triclinic Zr$_9$Sc$_2$Ni$_3$B$_6$Mo$_{16}$ (P-1)
functional: ML-r²SCAN
ρ$_{0λ}$ along the best axis: 17 ×10⁻¹⁶ Ω m²

cubic Pt$_2$Ga$_3$Se (Pn-3m)
functional: ML-r²SCAN
magnetization M: 0.00 μB/atom